1. V(110) on VN(110) (rock salt structure): ML-r²SCAN+rVV10 (remark: this method failed a lab check) work of separation 5.2 J/m²
2. Na(110) on a ZnTiO₃(0001) substrate: ML-r²SCAN+rVV10 (remark: this method failed a lab check) work of separation 1.3 J/m²
3. RuAl(110) on a TaSi₂(11−21) substrate: ML-r²SCAN+rVV10 (remark: this method failed a lab check) work of separation 4.2 J/m²
4. Ni(111) on a MoC(10−11) substrate: ML-r²SCAN+rVV10 (remark: this method failed a lab check) work of separation 4.1 J/m²